- Zr3Sr on an a-Al2O3 substrate: ML-r²SCAN (remark: a learned potential made the glass) unrelaxed work of separation 2.52 J/m²
- In3Al on amorphous ZrO2: ML-r²SCAN (remark: a learned potential made the glass) unrelaxed work of separation 0.99 J/m²
- crystalline Al3Ag on an a-HfO2 substrate: ML-r²SCAN (remark: a learned potential made the glass) unrelaxed work of separation 2.02 J/m²
- SnNi on an a-SiO2 substrate: ML-r²SCAN (remark: a learned potential made the glass) unrelaxed work of separation 0.04 J/m²
- CrFe on amorphous SiO2: ML-r²SCAN (remark: a learned potential made the glass) unrelaxed work of separation 1.67 J/m²
- Y3Si on an a-Al2O3 substrate: ML-r²SCAN (remark: a learned potential made the glass) unrelaxed work of separation 3.62 J/m²
- largely disordered In3Nb on an a-ZrO2 substrate: ML-r²SCAN (remark: a learned potential made the glass) unrelaxed work of separation 1.01 J/m²
- InMn on amorphous Al2O3: ML-r²SCAN (remark: a learned potential made the glass) unrelaxed work of separation 0.34 J/m²
- crystalline HfTaC2 on an a-HfO2 substrate: ML-r²SCAN (remark: a learned potential made the glass) unrelaxed work of separation 2.04 J/m²
- crystalline Ti3HfN4 on an a-HfO2 substrate: ML-r²SCAN (remark: a learned potential made the glass) unrelaxed work of separation 2.01 J/m²
- Fe3Cr on an a-SiO2 substrate: ML-r²SCAN (remark: a learned potential made the glass) unrelaxed work of separation 1.58 J/m²
- PdZr on amorphous Al2O3 with 4.5 O/nm² between them: ML-r²SCAN (remark: a learned potential made the glass) unrelaxed work of separation 3.23 J/m²
- crystalline W3Ru on an a-ZrO2 substrate: ML-r²SCAN (remark: a learned potential made the glass) unrelaxed work of separation 3.07 J/m²
- PbTa on an a-HfSiO4 substrate: ML-r²SCAN (remark: a learned potential made the glass) unrelaxed work of separation 0.15 J/m²
- IrSn on an a-SiO2 substrate: ML-r²SCAN (remark: a learned potential made the glass) unrelaxed work of separation 0.09 J/m²
- crystalline AlW on an a-Al2O3 substrate: ML-r²SCAN (remark: a learned potential made the glass) unrelaxed work of separation 2.29 J/m²